Surrogate-model predictions

Co(i) carrying total charge +1 in SiC (F-43m) (3C) was studied in estimated r2SCAN, where its long-range migration barrier equals 2.77 eV. Within ML-predicted r2SCAN, O-site Te with an adjacent O vacancy [0] in La2O3 (P-3m1) (hexagonal) is found to have a kinetic barrier to long-range diffusion of 1.99 eV. The +3 state of diffusing Sb interstitials in MgO (rock-salt) was studied in ML-predicted r2SCAN, where its migration enthalpy equals 2.27 eV. Within ML-r2SCAN, Lu migration by the interstitial mechanism in BN (P63/mmc) (hexagonal, charge +1) is found to have a diffusion barrier of 0.34 eV. Within surrogate r2SCAN, C_Ga–V_Ga pair, q = -2 in Ga2O3 (β-phase) is found to have a migration barrier of 3.03 eV. Within surrogate r2SCAN, the -1 state of Al in interstitial configuration in HfZrO4 (ordered ferroelectric) is found to have a hopping barrier for long-range diffusion of 1.49 eV. Within surrogate r2SCAN, the interstitial Ta atom carrying total charge +1 in θ-Al2O3 is found to have a hopping barrier for long-range diffusion of 0.95 eV. Within ML-r2SCAN, interstitial Mg in charge state +2 in ZnTe (F-43m) (zinc-blende) is found to have a hopping barrier for long-range diffusion of 0.72 eV. Lu in interstitial configuration carrying total charge +1 in quartz-type GeO2 was studied in ML-estimated HSE06, where its hopping barrier for long-range diffusion equals 1.43 eV. Within ML-r2SCAN, interstitial Pt carrying total charge 0 in Sc2O3 (bixbyite) is found to have a hopping barrier for long-range diffusion of 1.5 eV. Within ML-estimated r2SCAN, Sn interstitial, q = +4 in rhombohedral YOF is found to have a rate-limiting migration barrier of 2.69 eV. Within ML-estimated r2SCAN, interstitial Pd diffusion in Si3N4 (P63/m) (β-phase, charge +2) is found to have a kinetic barrier to long-range diffusion of 0.4 eV. Within surrogate HSE06, the interstitial Re atom, q = +2 in Ge (Fd-3m) (diamond-cubic) is found to have a diffusion barrier of 1.15 eV. The +3 state of mobile interstitial Bi in GaAs (F-43m) (zinc-blende) was studied in ML-r2SCAN, where its diffusion barrier equals 1.46 eV. Br_O with a neighbouring V_O in charge state +1 in In2O3 (Ia-3) (bixbyite) was studied in ML-predicted r2SCAN, where its energy barrier for diffusion (excluding formation) equals 2.52 eV. Diffusing As interstitials carrying total charge +3 in ZrO2 (tetragonal) was studied in surrogate HSE06, where its migration enthalpy equals 2.09 eV. Within ML-predicted r2SCAN, Si_int in charge state 0 in WSe2 (P63/mmc) (bulk 2H) is found to have a hopping barrier for long-range diffusion of 1.22 eV. Within ML-estimated r2SCAN, migration of interstitial I in HfO2 (P21/c) (monoclinic, charge -1) is found to have a kinetic barrier to long-range diffusion of 1.74 eV. Within ML-HSE06, Te_int carrying total charge 0 in AlAs (F-43m) (zinc-blende) is found to have a rate-limiting migration barrier of 1.15 eV. Within surrogate HSE06, interstitially diffusing P [+3] in crystalline InGaZnO4, with Ga and Zn ordered in rows is found to have a migration enthalpy of 1.73 eV. Diffusing Pt interstitials [+2] in LiTaO3 (R3c) (rhombohedral) was studied in ML-estimated r2SCAN, where its migration barrier equals 1.95 eV. B substituting Mo and migrating via a Mo vacancy in Mo (bcc) was studied in estimated r2SCAN, where its rate-limiting migration barrier equals 1.46 eV. Within estimated r2SCAN, mobile interstitial Br carrying total charge -1 in YF3 (orthorhombic) is found to have an energy barrier for diffusion (excluding formation) of 0.86 eV. The -2 state of S(i) in bixbyite Y2O3 was studied in surrogate r2SCAN, where its long-range migration barrier equals 1.73 eV. The +2 state of Hf in interstitial configuration in rutile TiO2 was studied in surrogate r2SCAN, where its rate-limiting migration barrier equals 1.83 eV. Within ML-r2SCAN, Ar on interstitial sites, q = +2 in InP (zinc-blende) is found to have a migration barrier of 1.35 eV. Se atom at an interstitial site, q = 0 in GaSb (zinc-blende) was studied in estimated HSE06, where its rate-limiting migration barrier equals 0.84 eV. Within surrogate HSE06, interstitially diffusing I [+1] in SnO2 (rutile) is found to have a rate-limiting migration barrier of 0.66 eV. Co_int in the +1 charge state in ZnSe (zinc-blende) was studied in surrogate r2SCAN, where its long-range migration barrier equals 0.44 eV. The +4 state of Sn on interstitial sites in CdTe (F-43m) (zinc-blende) was studied in ML-predicted r2SCAN, where its rate-limiting migration barrier equals 1.3 eV. Within ML-HSE06, interstitial P atoms, q = +5 in wurtzite AlN is found to have an activation energy for migration of 3.08 eV. Within ML-r2SCAN, interstitial Cr diffusion in Si (Fd-3m) (diamond-cubic, charge +1) is found to have a migration barrier of 0.73 eV.